Estimates, from a fitted model

For each compound: ML-estimated formation enthalpy [eV/atom]; ML-estimated modulus of compression [GPa]; ML-estimated melting point [kelvins]; ML-estimated volume per atom [Å³ per atom]; ML-estimated highest phonon frequency [cm⁻¹]
RbSiBO4: -2.86 73 1400 12.7 1176
YHf2 intermetallic: -0.07 74 2000 26 149
YAl13 intermetallic: -0.16 78 1000 17.9 339
zirconium phosphide Zr4P3: -1.41 143 2300 18.0 374
MoFeS4: -0.60 41.0 1200 19.6 483
Sc2TeO2 [P63/mmc, no. 194]: -3.06 99 2000 16.2 542
BPdN: -0.49 153 1400 10.6 1345
manganese arsenide MnAs4: -0.17 84 1000 18.6 310